These calculated values have been blurred a little, so none is exact.

The binding energy E_b (neutral defects, energy cost of separating the pair) for the P–H complex (P(Si)–Hᵢ) in zinc blende Si₀.₅Ge₀.₅ (ordered alloy structure) (remark: P_Si(+1) can rearrange into a lower defect), according to approximate HSE06, is 1.16 eV.
The binding energy E_b (neutral defects, energy cost of separating the pair) obtained with approximate HSE06 for B on Ga's site next to In on Ga's site in wurtzite GaN (P63mc) is 0.55 eV.
If approximate HSE06 is used for the vacancy–vacancy complex (Va(S)–Va(S)) in tungstenite (WS₂) (P6₃/mmc), the resulting binding energy E_b (neutral defects, energy cost of separating the pair) is 0.32 eV.
The approximate HSE06 value of the binding energy E_b (neutral defects, energy cost of separating the pair) for the Al–Y complex (Al(Hf)–Y(Hf)) in monoclinic ordered Hf₀.₅Zr₀.₅O₂ (Pc, ordered alloy structure) (remark: the host may rearrange around Al_Hf–Y_Hf(0)) is 1.1 eV.
